Within ML-r2SCAN with HSE06 band edges, a V_Ba center in Ba5RaS6 in No. 12 (in the growth environment that most promotes this defect) (remark: further charges may be stable) is found to have a formation energy with Fermi level in mid gap of 1.37 eV. Within an ML model of a learned potential, a-GaGeSbSe (atomic ratio Ga:Ge:Sb:Se = 10:11:22:57) is found to have a density of 4.95 g/cm³. Within ML-r2SCAN+U, Ni3Mn4Ge3O12Te in No. 218 is found to have a mean electron mass of 0.38 m_e. Within ML-r²SCAN, NdYI3 in C2/m is found to have an electronic permittivity by r2SCAN of 8.3.